Estimated by a model fitted to DFT

When the P_O-Sn_Al complex in corundum (Al2O3) is calculated with surrogate HSE06 (remark: shallow levels aren't counted), the position of the +1/0 level above the VBM is 2.79 eV. When a complex of substitutional F on the N sublattice and interstitial Na in wurtzite GaN is calculated with estimated HSE06, the E_B (neutral) is 0.44 eV. We ran ML-predicted HSE06 on Ni hopping via vacancies in Ge (Fd-3m) (diamond-cubic, on Ge's site, paired with a vacancy of Ge, charge +2) and found that its activation energy for migration is 1.06 eV. We ran ML-estimated r2SCAN on Sn(i)(+4) in GaP (F-43m) (zinc-blende) and found that its long-range migration barrier is 2.14 eV. When interstitial N as a nearest neighbour of the As-on-Si substitution in zinc-blende SiGe (an ordered alloy) is calculated with surrogate HSE06 (remark: shallow levels aren't counted), the +1/0 transition level relative to the CBM (downward) is 0.97 eV. We ran ML-predicted HSE06 on W at a site normally held by B as a nearest neighbour of C at a site normally held by B in BN (F-43m) and found that its energy lowering upon pairing, C_B(+1) + W_B(+2) → C_B–W_B(+3) is -1.22 eV. We ran ML-HSE06 on a Na atom at an interstitial site beside a S atom occupying an As site in CuAu-I ordered InGaAs2 (P-4m2) (an ordered alloy) and found that its binding energy when E_F lies at the valence band's top is -0.41 eV. We ran surrogate r2SCAN on Pt interstitial carrying total charge +2 in InP (zinc-blende) and found that its migration barrier is 1.09 eV. We ran ML-estimated HSE06 on As on the Hf site next to Nb on the Hf site in monoclinic HfO2 and found that its binding energy associated with As_Hf(+1) + Nb_Hf(+1) → As_Hf–Nb_Hf(+2) is 0.07 eV. We ran surrogate HSE06 on As on C's site next to interstitial Na in diamond (C) and found that its pair binding energy for a Fermi level at mid-gap is -1.29 eV. We ran ML-estimated HSE06 on the nearest-neighbour configuration of substitutional F on the O site and the Zr_Ge substitutional defect in quartz-type GeO2 (remark: shallow levels aren't counted) and found that its +1/-1 level relative to the VBM is 4.28 eV. We ran ML-HSE06 on the first-neighbour pair formed by P at a site normally held by Se and a single Hf atom replacing W in 2H-WSe2 (P63/mmc) and found that its binding energy (attraction positive) for Hf_W(0) + P_Se(-1) → Hf_W–P_Se(-1) is 0.1 eV.